{"formula": "Sr3Sb2O6", "sg": "P-1", "case": "neutral vacant Sb site (Va(Sb)), Sb-rich", "xc": "ML-r2SCAN", "defect formation enthalpy ΔHf [eV]": 4.82}
{"formula": "YMgPO", "sg": "R-3m", "case": "(10-14)-oriented surface, from the bulk band edges", "xc": "ML-HSE06", "valence band maximum below the vacuum level [eV]": 4.47}
{"formula": "Cu2SiO4", "sg": "I-42d", "xc": "ML-r2SCAN+U", "remark": "without LO-TO splitting", "highest-frequency Γ mode without LO–TO splitting [1/cm]": 952}
{"formula": "Sr4Nb2O9", "sg": "P63/m", "case": "O-site F (F(O)), in the growth that favours it most", "xc": "ML-r2SCAN with HSE06 band edges", "remark": "further charges may be stable", "defect formation energy E^f for a mid-gap Fermi level [eV]": -0.28}
{"formula": "barium nickel tungstate (Ba2NiWO6)", "sg": "P21/c", "case": "(010)-oriented surface", "xc": "ML-RPBE", "ΔE_C (RPBE) [eV]": 4.11}
{"formula": "Cd(0001) on Sn-ended Ti2SnC(0001) (211 MAX structure)", "xc": "ML-r2SCAN+rVV10", "remark": "this method failed a lab check", "interface separation energy [J/m²]": 1.20}
{"formula": "Ac2HgCd", "sg": "Fm-3m", "xc": "ML-PBEsol + SOC", "electrical resistivity at 300 K [uOhm cm]": 63}
{"formula": "a-Se-Sb-Ni (29 at.% Sb and 11 at.% Ni, balance Se)", "xc": "ML-r2SCAN with HSE06's shift", "remark": "a learned potential made the glass; this method failed a lab check", "estimated Eg (Tauc) [eV]": 1.35}